Properties predicted by machine learning (not first-principles results):

compound  symmetry  theory  remark  ω_max(Γ) [cm-1]
rhombohedral Zr9Sc6Sb5S26  R-3m  ML-r²SCAN+rVV10  without LO-TO splitting  383
trigonal BaInTaO6  P-31c  ML-r2SCAN  without LO-TO splitting  762